Nb5Pd2 in #72 by ML-r2SCAN → minimum reflectance of the dip 55.3 %
YAgGa5 in P4/mmm by ML-r2SCAN → minimum reflectance of the dip 65.4 %
V4GaN2Sb in P-6m2 by ML-r2SCAN → minimum reflectance of the dip 47.7 %
Ho4MgGa8Fe8Rh in #123 by ML-r2SCAN → minimum reflectance of the dip 46.2 %
FeMn6Ga in #187 by ML-r2SCAN → minimum reflectance of the dip 48.4 %
Ba5Ca4Al9Au8 in #38 by ML-r2SCAN → minimum reflectance of the dip 45.4 %
LaIrPtPb2 in #129 by ML-r2SCAN → minimum reflectance of the dip 41.9 %
Ba4AgPtAu2 in #10 by ML-r2SCAN → minimum reflectance of the dip 21.0 %
RhMo2Se6 in #12 by ML-r2SCAN+rVV10 → minimum reflectance of the dip 38.2 %
Ca2Cu4GaP3 in #115 by ML-r2SCAN → minimum reflectance of the dip 34.1 %
La2Ni7 in #166 by ML-r2SCAN → minimum reflectance of the dip 52.6 %
CsCuCdN in #6 by ML-r2SCAN → minimum reflectance of the dip 22.5 %
Hf4Al3IrN3 in #12 by ML-r2SCAN → minimum reflectance of the dip 43.3 %
Nd4Zn5Ag6Pd5 in R32 by ML-r2SCAN → minimum reflectance of the dip 44.6 %
Ca2Zn3CrFe4Pt in #166 by ML-r2SCAN → minimum reflectance of the dip 51.0 %
SrHfAu4 in P4/mmm by ML-r2SCAN → minimum reflectance of the dip 41.2 %